Estimates, from a fitted model

For each compound: ML-estimated modulus of compression [GPa]; ML-estimated enthalpy of formation from the elements [eV/atom]; ML-estimated thermal conductivity [W/(cm K)]; ML-estimated volume per atom [Å³/atom]; ML-estimated fusion temperature [K]
Sb2SeCl: 31.0 -0.40 0.009 28.7 696
La2Ta2O9: 145 -3.5 0.022 13.60 2135
BaMnBrF3: 48.0 -3.2 0.011 18.94 1109
Ta0.66W0.34B: 327 -0.71 0.45 10.82 3205
CaHo2O4: 122 -3.7 0.022 13.83 2413
VGe2: 135 -0.17 0.10 14.89 1442
Si15H4Fe2O6S2: 49.6 -0.9 0.054 16.95 1067
Y2B3: 136 -0.68 0.34 13.93 2138